Estimated by a model fitted to DFT

| Formula | Functional | Remark | Work of separation [J/m2] |
|---|---|---|---|
| NbRu(101)/PrPt$_{2}$(110) | ML-estimated r2SCAN+rVV10 | - | 3.7 |
| ruthenium aluminide (100)/holmium monosulfide (100) | ML-estimated r2SCAN+rVV10 | - | 3 |
| P21/c NdPO4(010) on I-42d MgGeP2(110) | ML-estimated r2SCAN+rVV10 | - | 0.9 |
| tetragonal zirconia(101)/zirconium germanate (112) | ML-estimated r2SCAN+rVV10 | - | 2.9 |
| ruthenium monosilicide (100)/trigonal lanthanum oxide (0001) | ML-estimated r2SCAN+rVV10 | - | 1.5 |
| TaIr$_{3}$(100)/cesium fluoride (100) | ML-estimated r2SCAN+rVV10 | this method failed a lab check: work of separation | 0.7 |
| scandium monotelluride (10-10)/RbLuSe$_{2}$(0001) | ML-estimated r2SCAN+rVV10 | this method failed a lab check: work of separation | 0.2 |
| rhodium monotelluride (10-10)/Pt$_{3}$Si(10-1) | ML-estimated r2SCAN+rVV10 | - | 1.9 |
| molybdenum(110)/sodium yttrium sulfide (0001) | ML-estimated r2SCAN+rVV10 | this method failed a lab check: work of separation | 0.4 |
| strontium titanate (100)/rhombohedral lanthanum aluminate (01-12) | ML-estimated r2SCAN+rVV10 | - | 2.2 |
| chromium triiodide (0001)/RbErO$_{2}$(0001) | ML-estimated r2SCAN+rVV10 | - | 0.3 |
| tantalum nitride (10-10) (P-62m)/NiMnSb(100) | ML-estimated r2SCAN+rVV10 | - | 3.4 |
| Ca$_{3}$SnO(100)/sodium bromide (100) | ML-estimated r2SCAN+rVV10 | - | 0.4 |
| Pt$_{5}$Se$_{4}$(001)/titanium hydride (101) | ML-estimated r2SCAN+rVV10 | - | 1.6 |
| Pm-3m HfRu(100) on Pnma LaScO3(001) | ML-estimated r2SCAN+rVV10 | this method failed a lab check: work of separation | 2.6 |
| gallium phosphide (111)B/germanium selenide (100) | ML-estimated r2SCAN+rVV10 | - | 0.7 |
| niobium digermanide (0001)/gold(100) | ML-estimated r2SCAN+rVV10 | - | 2.6 |
| Ta$_{3}$Al$_{2}$C(110)/SiGe(110) | ML-estimated r2SCAN+rVV10 | this method failed a lab check: work of separation | 3 |
| gold(111)/Nb$_{6}$C$_{5}$(110) | ML-estimated r2SCAN+rVV10 | - | 2.8 |